Surrogate-model predictions

At the estimated HSE06 level, one Cu atom in an interstitial position as a nearest neighbour of the Si_Ga substitutional defect in wurtzite GaN (remark: shallow levels aren't counted) shows an energy of the +2/0 transition above the valence band top of 2.55 eV.

At the ML-estimated HSE06 level, the Cu_i defect next to the Cu interstitial in ferroelectric orthorhombic HfO2 (remark: shallow levels aren't counted) shows a transition level for 0/-2 relative to the VBM of 5.07 eV.

According to ML-predicted HSE06, Na on La's site next to interstitial C in hexagonal La2O3 has a binding energy (positive if they attract) (between neutral defects) of 5.29 eV.

According to surrogate r2SCAN, N substituting C and migrating via a C vacancy in the +1 charge state in SiC (4H) has a kinetic barrier to long-range diffusion of 4.07 eV.

At the ML-predicted HSE06 level, Y on the Zn site paired with a Zn vacancy [-1] in ZnO (P63mc) (wurtzite) shows a migration barrier of 1.35 eV.

According to ML-r2SCAN, mobile interstitial Nb in the +3 charge state in cubic BN has a kinetic barrier to long-range diffusion of 2.77 eV.

According to ML-HSE06, a single Ca vacancy adjacent to substitutional In on the Ca site in fluorite CaF2 has a binding energy for In_Ca(-1) + v_Ca(-2) → In_Ca–v_Ca(-3) of -0.63 eV.

According to ML-predicted HSE06, a hydrogen atom at an interstitial site beside substitutional sulfur on the oxygen sublattice in orthorhombic Si2N2O (remark: shallow levels aren't counted) has a location of ε(+1/-1) above the valence band edge of 3.79 eV.

At the ML-estimated r2SCAN level, Re_Ta + V_Ta complex in TaC (rock-salt) shows a kinetic barrier to long-range diffusion of 5.03 eV.

At the surrogate r2SCAN level, Ti interstitial carrying total charge 0 in wurtzite AlN shows a kinetic barrier to long-range diffusion of 1.58 eV.

According to ML-predicted HSE06, substitutional Mg on the Al sublattice beside C substituting for Al in zinc-blende AlAs has a binding energy (positive if they attract) (Fermi level at the conduction band's bottom) of -0.02 eV.

According to estimated HSE06, the Cu-on-Zr substitution next to the Cl_O substitutional defect in zircon-type ZrSiO4 has a charge-neutral pair binding energy of 6.74 eV.